Machine-learning estimates, not calculations

Task: estimate the estimated r2SCAN+rVV10 result for Pm-3n V3Sn(100) on Pnnm Zr2Se(110).
Answer: work per unit area to separate the interface into two free surfaces 3 J m⁻²

Q: What does estimated r2SCAN+rVV10 give for I4/mcm RbN3(001) on P42/mnm ZnF2(100)?
A: The work per unit area to separate the interface into two free surfaces is 0.5 J m⁻².

Task: estimate the estimated r2SCAN+rVV10 result for Fm-3m Cu(110) on I4/mmm HfH2(112).
Answer: work per unit area to separate the interface into two free surfaces 2.54 J m⁻²

Task: estimate the estimated r2SCAN+rVV10 result for Pbcn AlTaO₄(010) with a Pm3̄m HoRh(110) overlayer (remark: this method failed a lab check: work of separation).
Answer: work per unit area to separate the interface into two free surfaces 1.99 J m⁻²